Estimated by a model fitted to DFT

compound & theory & remark & W$_{sep}$ [J/m^2] \\
\hline
ScNi$_2$(100) [Fd$\bar{3}$m]/Cr$_3$Si(100) [Pm$\bar{3}$n] & ML-predicted r2SCAN+rVV10 & - & 4.1 \\
SrSn$_2$As$_2$(0001) [R$\bar{3}$m]/Pb(111) [Fm$\bar{3}$m] & ML-predicted r2SCAN+rVV10 & - & 0.6 \\
YCu$_5$(10$\bar{1}$0) [P6/mmm]/KI(100) [Fm$\bar{3}$m] & ML-predicted r2SCAN+rVV10 & this method failed a lab check: work of separation & 0.5 \\
LaPb$_3$(100) [Pm$\bar{3}$m]/OsSi(100) [P2$_1$3] & ML-predicted r2SCAN+rVV10 & this method failed a lab check: work of separation & 3 \\
MnBi(10$\bar{1}$0) [P6$_3$/mmc]/Mg$_2$Sn(110) [Fm$\bar{3}$m] & ML-predicted r2SCAN+rVV10 & this method failed a lab check: work of separation & 0.9 \\
P63/mmc Pm(0001) on P6/mmm ZrB2(10-11) & ML-predicted r2SCAN+rVV10 & - & 2.9 \\
P4/mbm Nb3Si2(110) on P4/mbm Hf3Si2(110) & ML-predicted r2SCAN+rVV10 & - & 5.5 \\
TiTc(110) [Pm$\bar{3}$m]/Si(110) [Fd$\bar{3}$m] & ML-predicted r2SCAN+rVV10 & this method failed a lab check: work of separation & 4.3 \\
F-43m AlP(100) on P4/nmm BiOBr(001) & ML-predicted r2SCAN+rVV10 & - & 0.5 \\
InGaSb$_2$(001) [P$\bar{4}$m2] [zincblende (100)]/NaRhO$_2$(10$\bar{1}$4) [R$\bar{3}$m] & ML-predicted r2SCAN+rVV10 & - & 1.3 \\
Li(110) bonded to KCl(110) & ML-predicted r2SCAN+rVV10 & this method failed a lab check: a work of adhesion's change between two substrates & 0.4 \\
P4/nmm LaSF(101) on R-3m LiCoO2(10-14) & ML-predicted r2SCAN+rVV10 & - & 0.6 \\
Mg$_3$NF$_3$(100) [Pm$\bar{3}$m]/InAs(100) [F$\bar{4}$3m] & ML-predicted r2SCAN+rVV10 & - & 0.9 \\
Ca(110) [Fm$\bar{3}$m]/Pr$_2$O$_3$(0001) [P$\bar{3}$m1] & ML-predicted r2SCAN+rVV10 & this method failed a lab check: work of separation & 1 \\
Cmcm InPO4(011) on P2/c YTaO4(001) & ML-predicted r2SCAN+rVV10 & - & 1.5 \\
P-3m1 PtSe2(0001) on I4/mcm Ta2B(101) & ML-predicted r2SCAN+rVV10 & - & 2.2 \\